Estimates for ideal, clean interfaces

estimated r2SCAN+rVV10 gives monoclinic MoO2(10-1) grown on MoSe2(0001) (remark: this method failed a lab check: work of separation) a work of separation of 0.31 J/m2.
estimated r2SCAN+rVV10 predicts that K(110) grown on NiTe2(0001) has a work of separation of 0.82 J/m2.
estimated r2SCAN+rVV10 predicts that CuAl2(101) grown on VB(010) has a work of separation of 4.02 J/m2.
estimated r2SCAN+rVV10 gives Mg(0001) in contact with HfSiO4(101) (remark: this method failed a lab check: a work of adhesion's change between two substrates) a work of separation of 1.31 J/m2.
estimated r2SCAN+rVV10 gives Fm-3m Pb(111) on P-3m1 SrMg2Sb2(10-11) (remark: this method failed a lab check: work of separation) a work of separation of 0.61 J/m2.
estimated r2SCAN+rVV10 predicts that CuAu(101) in contact with WO3(−101) (remark: this method failed a lab check: a work of adhesion's change between two substrates) has a work of separation of 0.57 J/m2.
estimated r2SCAN+rVV10 predicts that Au(110) grown on cubic SrZrO3(110) (remark: this method failed a lab check: work of separation) has a work of separation of 1.06 J/m2.
estimated r2SCAN+rVV10 gives cubic TaN(100) grown on MoB2(10-14) a work of separation of 3.22 J/m2.
estimated r2SCAN+rVV10 predicts that Ti(10-10) grown on HoTl(100) has a work of separation of 3.12 J/m2.
estimated r2SCAN+rVV10 gives LaZn5(10-10) grown on PdAs2(100) a work of separation of 2.35 J/m2.
estimated r2SCAN+rVV10 predicts that Pm-3m NdHg(100) on Fm-3m ZrC(100) has a work of separation of 2.18 J/m2.
estimated r2SCAN+rVV10 predicts that TiGa3(112) grown on GdVO4(110) (remark: this method failed a lab check: work of separation) has a work of separation of 0.96 J/m2.